We used a machine-learned model to estimate what the named method would give for every value below; these are not calculations or measurements. Some random noise has been added.

If estimated r2SCAN is used for the Pt2Ge/Si(001) interface with an interstitial Al atom (remark: an idealized interface), the resulting interface segregation energy (referenced to the dopant inside the semiconductor, negative if the best interface site attracts it) is about -4.0 eV.
The short answer is that the estimated r2SCAN segregation energy (negative when the best interface site is more stable than a site inside the semiconductor) for the vanadium interstitial at an interface site in the Mo/Ge(001) stack (remark: an idealized interface) is -2.7 eV.
With estimated r2SCAN, the interfacial segregation energy for a single Ga atom replacing Si at the Si(001) face beneath a layer of PdGa (relaxed from COD 8103055) (remark: an idealized interface) is about -0.63 eV.
The estimated r2SCAN segregation energy for substitutional N at the junction of amorphous Ta0.8Zr0.2O2.4 and SiGe3(001) (remark: an idealized interface; a learned potential made the glass) is -1.24 eV.
For the segregation energy (dopant energy at the best interface site minus that inside the semiconductor) for amorphous Al0.6Si0.4O1.7 on Si(001) with one N atom in place of a host Si atom at the interface (remark: an idealized interface; a learned potential made the glass), the estimated r2SCAN value is about -1.7 eV.
Note on the Be_Si substitutional defect at the interface that Si(001) forms with HfGe2 (C49) (remark: an idealized interface): best-site segregation energy (interface minus semiconductor interior) with estimated r2SCAN is -1.6 eV.
This section concerns the Mo_i defect located at the Si(110)/Er (hcp) boundary (remark: an idealized interface), whose dopant segregation energy (best interface site relative to the semiconductor interior, negative if the interface is preferred) in estimated r2SCAN is about -2.5 eV.
Modelling an interface between TiAl and Si(001) containing As substituting for Si (remark: an idealized interface) with estimated r2SCAN, one finds that the interfacial segregation energy (energy at the preferred interface site, taking the semiconductor interior as zero) is -0.47 eV.
With estimated r2SCAN, the segregation energy (minimum dopant energy over interface sites minus its energy within the semiconductor) for a single Ag interstitial at the plane of contact between ScNi5 (relaxed from COD 1523295) and SiGe(110) (remark: an idealized interface) is -2.36 eV.
The interface segregation energy obtained with estimated r2SCAN for the EuSi2/SiGe(001) interface with As on a host lattice site (remark: an idealized interface) is -1.08 eV.
The estimated r2SCAN functional places the best-site segregation energy for one Cu atom in an interstitial position at the interface of Si(110) with an overlayer of Pd (fcc) (remark: an idealized interface) at about -1.7 eV.
Estimated r2SCAN predicts the segregation energy (final minus initial energy as the dopant leaves the semiconductor interior for the best interface site) for the Sb-on-Ge substitution at the junction of Ru and Ge(001) (remark: an idealized interface) to be -0.88 eV.
The entry for substitutional Se on the Si site located at the Si(110)/Hf4CuSi4 boundary (remark: an idealized interface) records the estimated r2SCAN segregation energy (energy change on moving the dopant from inside the semiconductor to its most stable interface site) as -3.2 eV.
The entry for an extra H atom between lattice sites sitting between the Rh2Ge film and the Si(001) surface (remark: an idealized interface) records the estimated r2SCAN energy of segregation (dopant at the optimal interface site minus dopant in the semiconductor) as -1.2 eV.
The entry for Zr at an interstitial site at the interface of La5Si3 (relaxed from COD 1531377) on Si(001) (remark: an idealized interface) records the estimated r2SCAN dopant segregation energy (positive if the dopant prefers the semiconductor interior to every interface site) as -1.58 eV.
The value we adopt for the estimated r2SCAN interfacial dopant segregation energy of interstitial Co located at the Ge(111)/ZrSi2 boundary (remark: an idealized interface) is about -1.8 eV.
We consider B at a site normally held by Si at the plane of contact between VRh3 and Si(111) (remark: an idealized interface), for which the estimated r2SCAN segregation energy (best interface site versus semiconductor bulk, negative values favour pile-up) is -0.6 eV.
